{"formula": "C14H13BrN2O2S", "sg": "P-1", "xc": "ML-r2SCAN+rVV10", "hole effective mass [mₑ]": 9.1}